Surrogate-model predictions

estimated HSE06 gives a complex of substitutional Te on the O site and Sn occupying one Hf site at nearest-neighbour separation in baddeleyite-type HfO2 an energy lowering upon pairing, Sn_Hf(0) + Te_O(+2) → Sn_Hf–Te_O(+2) of 0.57 eV.